1. P6/mmm La10Si8O3(10-10) on P63/mmc MoTe2(0001): ML-r2SCAN+rVV10 with HSE06 band edges (remark: this method failed a lab check) Schottky barrier Φ$_n$ 0.3 eV
2. Fm-3m Ag(100) on C2/c Ba2ZnO3(001), fit 2: ML-r2SCAN+rVV10 with HSE06 band edges (remark: this method failed a lab check) Schottky barrier Φ$_n$ 1.9 eV
3. cubic titanium nitride (100) deposited on tetragonal Mg$_2$NF(101): ML-r2SCAN+rVV10 with HSE06 band edges (remark: this method failed a lab check) Schottky barrier Φ$_n$ 1.0 eV
4. cubic TmMg(100) deposited on cubic boron arsenide (110), fit 3: ML-r2SCAN+rVV10 with HSE06 band edges (remark: this method failed a lab check; 4f levels left out) Schottky barrier Φ$_n$ 1.3 eV
5. tetragonal cobalt distannide (110) deposited on rhombohedral calcium stannate (01$\bar{1}$2), fit 2: ML-r2SCAN+rVV10 with HSE06 band edges (remark: this method failed a lab check) Schottky barrier Φ$_n$ 1.2 eV
6. hexagonal Ti$_2$InN(0001) deposited on cubic germanium telluride (100): ML-r2SCAN+rVV10 with HSE06 band edges (remark: this method failed a lab check) Schottky barrier Φ$_n$ 0.2 eV
7. tetragonal MnGa(101) deposited on cubic gallium antimonide (100): ML-r2SCAN+rVV10 with HSE06 band edges (remark: this method failed a lab check) Schottky barrier Φ$_n$ 0.6 eV
8. cubic Cu$_3$Au(111) deposited on tetragonal zirconia(100), fit 3: ML-r2SCAN+rVV10 with HSE06 band edges (remark: this method failed a lab check) Schottky barrier Φ$_n$ 2.1 eV
9. hexagonal scandium monotelluride (10$\bar{1}$0) deposited on trigonal BaMg$_2$Sb$_2$(0001): ML-r2SCAN+rVV10 with HSE06 band edges (remark: this method failed a lab check) Schottky barrier Φ$_n$ 0.5 eV
10. titanium disilicide (111) [Fddd] deposited on rhombohedral RbLaSe$_2$(0001): ML-r2SCAN+rVV10 with HSE06 band edges (remark: this method failed a lab check) Schottky barrier Φ$_n$ 2.8 eV
11. orthorhombic nickel diantimonide (010) deposited on orthorhombic cesium sulfide (100): ML-r2SCAN+rVV10 with HSE06 band edges (remark: this method failed a lab check) Schottky barrier Φ$_n$ 2.8 eV
12. hexagonal AuSn(10$\bar{1}$0) deposited on rhombohedral gallium telluride (0001): ML-r2SCAN+rVV10 with HSE06 band edges (remark: this method failed a lab check) Schottky barrier Φ$_n$ 0.4 eV
13. cubic rhodium(111) deposited on cubic germanium telluride (100): ML-r2SCAN+rVV10 with HSE06 band edges (remark: this method failed a lab check) Schottky barrier Φ$_n$ 0.3 eV
14. orthorhombic BaPd(010) deposited on cubic zinc aluminate (110): ML-r2SCAN+rVV10 with HSE06 band edges (remark: this method failed a lab check) Schottky barrier Φ$_n$ 1.5 eV
15. Fd-3m HfW2(110) on R-3m B6P(01-12): ML-r2SCAN+rVV10 with HSE06 band edges (remark: this method failed a lab check) Schottky barrier Φ$_n$ 1.1 eV
16. cubic silver(100) deposited on orthorhombic barium disilicate (100): ML-r2SCAN+rVV10 with HSE06 band edges (remark: this method failed a lab check) Schottky barrier Φ$_n$ 3.4 eV
17. cubic nickel monoaluminide (110) deposited on trigonal gold(III) oxide (01$\bar{1}$1): ML-r2SCAN+rVV10 with HSE06 band edges (remark: this method failed a lab check) Schottky barrier Φ$_n$ 0.9 eV
18. Fm-3m ZrN(100) on P3121 AlPO4(10-10), fit 2: ML-r2SCAN+rVV10 with HSE06 band edges (remark: this method failed a lab check) Schottky barrier Φ$_n$ 0.9 eV
19. cubic gold(110) deposited on orthorhombic barium chloride (100): ML-r2SCAN+rVV10 with HSE06 band edges (remark: this method failed a lab check) Schottky barrier Φ$_n$ 2.9 eV
20. tantalum nitride (11$\bar{2}$0) [P$\bar{6}$m2] deposited on monoclinic aluminum niobate (20$\bar{1}$), fit 3: ML-r2SCAN+rVV10 with HSE06 band edges (remark: this method failed a lab check) Schottky barrier Φ$_n$ 0.9 eV
21. hexagonal PtSn(10$\bar{1}$0) deposited on tetragonal CdZnTe$_2$(100) [zincblende (110)]: ML-r2SCAN+rVV10 with HSE06 band edges (remark: this method failed a lab check) Schottky barrier Φ$_n$ 0.9 eV
22. monoclinic Cu$_6$Sn$_5$(110) deposited on orthorhombic lead zirconate (100): ML-r2SCAN+rVV10 with HSE06 band edges (remark: this method failed a lab check) Schottky barrier Φ$_n$ 1.7 eV
23. cubic aluminum(100) deposited on orthorhombic strontium bismuth tantalate (110): ML-r2SCAN+rVV10 with HSE06 band edges (remark: this method failed a lab check) Schottky barrier Φ$_n$ 0.1 eV
24. hexagonal CoSn(10$\bar{1}$0) deposited on hexagonal boron nitride (0001): ML-r2SCAN+rVV10 with HSE06 band edges (remark: this method failed a lab check) Schottky barrier Φ$_n$ 2.7 eV